Neural-network predictions (not simulated directly).

- Ba8Pr12Al10AgIrO43 (space group P-1), Ni on Al's site: ML-HSE06 (remark: further charges may be stable; 4f levels left out) transition level above valence band (0/-1) 0.6 eV
- Cd₂HgSeTe₂ (space group No. 36), substitutional Li on the Hg site: ML-DD-RSH-CAM (remark: further charges may be stable) transition level above valence band (0/-1) 0.0 eV
- CuNaS₃Ti (space group No. 62), substitutional Pt on the Ti site: ML-r2SCAN with HSE06 band edges (remark: further charges may be stable) transition level above valence band (0/-1) 0.5 eV
- CsK3ZnBi2 (space group P63/mmc), interstitial Zn: ML-r2SCAN+rVV10 with HSE06 band edges (remark: further charges may be stable) transition level above valence band (0/-1) 1.1 eV